A fitted model's guesses for materials that may not exist:

ML-PBE0 run on Tm2TeW7S21O6 (P-1) (remark: 4f moments left out) finished: net magnetization = 0.00 μB/atom